Neural-network predictions (not simulated directly):

[ML-r2SCAN+rVV10] HfS₂(0001) covered by Au(110) (remark: this method failed a lab check): work of separation = 0.71 J/m²
[ML-r2SCAN+rVV10] Pnma Sr3GeO(100) on I-42d CuGaSe2(110) (remark: this method failed a lab check): work of separation = 1.35 J/m²
[ML-r2SCAN+rVV10] BeS(110) covered by YIr₂(111) (remark: this method failed a lab check): work of separation = 1.61 J/m²
[ML-r2SCAN+rVV10] Im-3m Li(100) on F-43m ZnTe(110) (remark: this method failed a lab check): work of separation = 1.20 J/m²
[ML-r2SCAN+rVV10] Bi₂Se₃O₁₀(100) covered by LuMg(110) (remark: this method failed a lab check): work of separation = 5.24 J/m²
[ML-r2SCAN+rVV10] Immm Sr2PdO3(101) on I41/amd Mo2N(100) (remark: this method failed a lab check): work of separation = 1.67 J/m²
[ML-r2SCAN+rVV10] P6/mmm BaAg5(0001) on F-43m SiGe(110) (remark: this method failed a lab check): work of separation = 1.77 J/m²
[ML-r2SCAN+rVV10] Gd₂Ti₂O₇(100) covered by LiF(100) (remark: this method failed a lab check): work of separation = 0.57 J/m²
[ML-r2SCAN+rVV10] AlInN₂(010) [wurtzite (10-10)] covered by ZnSe(100) (remark: this method failed a lab check): work of separation = 1.43 J/m²
[ML-r2SCAN+rVV10] bcc W(100) covered by LaMg₃(111), coincidence cell 3 (remark: this method failed a lab check): work of separation = 3.34 J/m²
[ML-r2SCAN+rVV10] hexagonal MoS₂(0001) covered by Ta₃AlC₂(0001) (remark: this method failed a lab check): work of separation = 2.17 J/m²
[ML-r2SCAN+rVV10] Pm-3m TbMg(110) on Fm-3m NbN(100) (remark: this method failed a lab check): work of separation = 2.38 J/m²
[ML-r2SCAN+rVV10] monoclinic BiVO₄(010) covered by Ca₂GeO₄(100) (remark: this method failed a lab check): work of separation = 1.06 J/m²
[ML-r2SCAN+rVV10] Co₂FeAl(111) covered by Ca(111) (remark: this method failed a lab check): work of separation = 2.53 J/m²
[ML-r2SCAN+rVV10] GaAs(111)A covered by hexagonal Co(0001), coincidence cell 4 (remark: this method failed a lab check): work of separation = 2.23 J/m²
[ML-r2SCAN+rVV10] Rb₂HgO₂(001) covered by ScAl₃(100) (remark: this method failed a lab check): work of separation = 0.58 J/m²
[ML-r2SCAN+rVV10] P4/mbm Nb3B2(111) on Cmc21 ZrGeTe4(010) (remark: this method failed a lab check): work of separation = 1.77 J/m²
[ML-r2SCAN+rVV10] NiGe(011) covered by CsAu(110) (remark: this method failed a lab check): work of separation = 1.11 J/m²
[ML-r2SCAN+rVV10] B₆O(011̄2) covered by TiW(100) [bcc (100)] (remark: this method failed a lab check): work of separation = 4.33 J/m²
[ML-r2SCAN+rVV10] La₂Hf₂O₇(110) covered by NiTe₂(0001) (remark: this method failed a lab check): work of separation = 0.31 J/m²
[ML-r2SCAN+rVV10] Fm-3m CeO2(111) on P42/nmc ZrO2(001) (remark: this method failed a lab check): work of separation = 2.31 J/m²
[ML-r2SCAN+rVV10] HfO₂(010) [Pbca] covered by NaMgF₃(010) (remark: this method failed a lab check): work of separation = 1.82 J/m²
[ML-r2SCAN+rVV10] P63/mmc Pt2B(0001) on Pnma NdScO3(001) (remark: this method failed a lab check): work of separation = 1.77 J/m²
[ML-r2SCAN+rVV10] HfRu(111) covered by TaS₂(0001) (remark: this method failed a lab check): work of separation = 2.93 J/m²